Learned estimates of DFT results for real and hypothetical materials

## Tl2HgSnSe4 (I-42m), H interstitial
an ML model of the study of a defect (r2SCAN+rVV10, against HSE06's band edges) results
remark: further charges may be stable
defect's formation energy in mid-gap, under the growth that favours it: 1.3 eV

## SrVO3–AlGaN2 (000-1) interface
ML-r2SCAN results
interface energy: -1.0 J/m²

## Ag2PbTe2S (Cmc21)
ML-r2SCAN+rVV10 results
estimated band gap: 0.0 eV

## Ca6SrZr(BiO3)6 (R-3), (11-20) surface, from the bulk band edges
ML-HSE06 results
ionization potential: 5.0 eV

## AlB2 (10-11) deposited on Rb3AuO (100)
ML-r2SCAN+rVV10 with HSE06 band edges results
remark: this method failed a lab check
electron barrier: 0.3 eV

## Sc4Ta4CoRuPt (Pm)
ML-r2SCAN results
shear modulus: 59 GPa

## In0.3125Ga0.6875As0.375P0.625/ZnSSe (Se content 75%) heterojunction, strained to Zn0.9375Mg0.0625S (110)
ML-HSE06+SOC results
remark: this method failed a lab check
electron barrier from the first layer into the second: 0.2 eV

## YIr–BP (110) interface
ML-r2SCAN results
interface energy: 0.5 J/m²

## non-crystalline Al2O3–HfO2–SrO (61.3 mol% Al2O3, 19.4 mol% HfO2, 19.4 mol% SrO)
ML-r2SCAN results
remark: a learned potential made the glass
static dielectric constant: 10

## TaAg3Po4 (P-43m), (100) surface, from the bulk band edges
ML-r2SCAN results
ionization potential: 4.2 eV

## (10-14) Sc16O15 surface (R-3m)
ML-RPBE results
adsorption energy of Cl by RPBE: -2.8 eV

## non-crystalline Y0.84Si0.16O0.91N0.45
ML-r2SCAN with HSE06's shift results
remark: a learned potential made the glass; this method failed a lab check
estimated Tauc gap: 3.6 eV

## Li8N2Se (I41md), Mg-on-Li substitution
ML-r2SCAN with HSE06 band edges results
remark: further charges may be stable
transition level above valence band (+1/0): 2.9 eV

## K3TaO4 (C2/c), W on Ta's site
ML-HSE06 results
remark: further charges may be stable
transition level above valence band (+1/0): 4.1 eV

## CaCrO4 (100)/Sb2Te3 (0001)
ML-r2SCAN+rVV10 results
remark: this method failed a lab check
work of separation: 0.2 J/m²

## Y3CoN (Imma)
ML-HSE06 results
estimated band gap: 0.0 eV